Machine-learning estimates for known or invented materials (not calculations).

At the ML-r²SCAN, with PBEsol+U's ε∞ level, BaMg2ZnS4 in Pm shows a static relative permittivity of 12.0.
At the ML-r2SCAN level, cubic K4O12SrU3 in #229 shows a static relative permittivity of 15.6.
At the ML-r²SCAN and r²SCAN+rVV10 level, rhombohedral ordered Mg0.8Hg0.2Se in #160 shows a static relative permittivity of 9.0.
At the ML-r²SCAN and r²SCAN+rVV10 level, SrB2Se4 in P21/c shows a static relative permittivity of 10.4.